ML estimates for known or invented materials (not first-principles results):

With ML-r2SCAN+rVV10, we obtain for PdHfSe<sub>2</sub> [P2<sub>1</sub>/c] (remark: without LO-TO splitting) a highest optical phonon frequency at Γ of 240 cm-1.

Calculations on amorphous Zr-Zn-Al-O (cation ratio Zr:Zn:Al = 68:29:3) with ML-r2SCAN+rVV10 (remark: a learned potential made the glass) yield an energy of formation ΔE<sub>f</sub> of -3.2 eV atom⁻¹.